# Neural-network predictions for real and hypothetical materials (not simulated directly)

crystal	space group	functional	static dielectric constant
La4Cu3Sn2Bi3S15	Pnma	ML-r²SCAN	34.3
KLaTiOF6	P21	ML-r²SCANh	11.2
Tl4TiSnO6	P21/c	ML-r²SCAN+U and HSE06	22.1
HgAl2S2	R-3m	ML-r²SCAN	8.9
Ca3Ti2O7	Pnma	ML-r²SCAN	92
CaBiO2I	Pnma	ML-HSE06+D3	15.3
CdZnSi3O8	P-1	ML-r²SCAN	6.51
FeGa2Al	P21/c	ML-r²SCAN	45.7
Sr3SiGeO7	P21	ML-r²SCANh	9.7
MgSc2O4	R3m	ML-r²SCAN	13.8
ScRh7O12	P-4m2	ML-r²SCAN	16.1
MnGa2O4	Fd-3m	ML-r²SCAN+U and HSE06	10.6
CuRuTaO6	P21/c	ML-r²SCAN	42.4
AgCdAlTe3	C222	ML-r²SCAN and r²SCAN+rVV10	10.0
PbMoO4	I41/a	ML-r²SCANh	28.3
Cs2Al2TeSe3	C2	ML-HSE	7.8